Machine-learning estimates for possibly hypothetical materials (not first-principles results)

Within ML-r2SCAN+rVV10, Ag2MgGeS4 in I-42m, No. 121 (at 300 K) is found to have a lattice thermal diffusivity (D_lat) of 0.59 mm²/s. Within ML-DFT (r2SCAN), Al6Ga4Ni5Au5 in Cmcm, No. 63 is found to have an absorption cross section per unit volume of a small sphere in water from 700 to 1350 nm of 4.68 μm²/μm³. Within ML-r2SCAN + spin-orbit coupling, BeGeSe2 in R3m, No. 160 is found to have a band gap Eg including spin-orbit coupling (r2SCAN) of 1.11 eV. Within ML-DFT (r2SCAN), SrCuBSeF8 in Fmm2, No. 42 is found to have an estimated direct gap Eg^dir of 1.78 eV. Within ML-r2SCAN+U, Li2MnV(PO4)2 in P2_1/m, No. 11 is found to have a saturation magnetisation μ_0M_s of 0.002 T. Within ML-DFT (r2SCAN), Ca5Ti8Zn4InAu2 in Cmmm, No. 65 is found to have a 12 component of the elastic stiffness tensor in Voigt notation of 40 GPa. Within ML-r2SCAN+rVV10, CaGeTe2 in P2_1/m, No. 11 is found to have an energy difference between the first and second conduction bands of 0.14 eV. SrY7Al3In4Cu18Rh2 in P2/m was studied in ML-DFT (r2SCAN), where its product of resistivity and electron mean free path along the least favourable axis equals 32.0 ×10⁻¹⁶ Ω m². Within ML-DFT (r2SCAN), Ba2Zn2SnSi in P4mm, No. 99 is found to have a T_lum (film thickness 10 nm) of 19.1 %. ZrRe5B2 in Immm, No. 71 was studied in ML-DFT (r2SCAN), where its plasmonic quality factor −ε1/ε2 at 633 nm equals 0.01. Within ML-r2SCAN+rVV10, CuZn(110) on HfGeO4(112) (scheelite structure) (remark: this method failed a lab check) is found to have an equilibrium wetting angle θeq of 89 °. Within ML-r2SCAN+rVV10, Sr2MgAsN in Imma, No. 74 is found to have a bulk modulus of 58 GPa. Within ML-r2SCAN+rVV10, a Pd3S(001)/WSe2(0001) junction is found to have an interface dipole (ID) of 0.30 eV. Within ML-DD-r2SCANH, sodium oxide in Cmce, No. 64 is found to have a bandgap difference (lowest direct − fundamental, DD-r2SCANH) of 0.006 eV. SrYZnIn in Amm2, No. 38 was studied in ML-DFT (r2SCAN), where its largest principal plasma frequency equals 4.13 eV. HgSO3 in P2_1, No. 4 was studied in ML-DFT (r2SCAN), where its r2SCAN band gap without spin-orbit coupling equals 3.16 eV. Hf4BeN4 in I4/m was studied in ML-DFT (r2SCAN), where its elastic anisotropy index Aᵁ equals 0.218. SrHg2S4 in P2_1/m, No. 11 was studied in ML-DFT (r2SCAN), where its Δn equals 0.444. Within ML-DFT (r2SCAN), Sr3Nb2O8 in R-3m, No. 166 is found to have a DOS effective mass m*_DOS (holes) of 6.3 m_e. TbNbPC in P4/nmm, No. 129 was studied in ML-DFT (r2SCAN), where its volume equals 16.3 Å³/atom. Within ML-r2SCAN+rVV10 with HSE06 band edges, P4/nmm SrTiN2(001) on Pbam PbZrO3(001) is found to have a conduction-band offset (SrTiN2 minus PbZrO3) of -0.61 eV. Within ML-r2SCAN+rVV10, AgMg(110) on AlF3(10−10) (rhombohedral trifluoride structure) (remark: this method failed a lab check) is found to have an equilibrium wetting angle θeq of 119 °. Within ML-r2SCAN shifted to the HSE06 gap, Ca3Al2N4 in C2/m is found to have a threshold energy for direct absorption of 1 per micrometer of 3.08 eV. Ca2Zn4ZrGe3 in P-4m2 was studied in ML-DFT (r2SCAN), where its ε2^inter(1.5 eV) equals 16.7.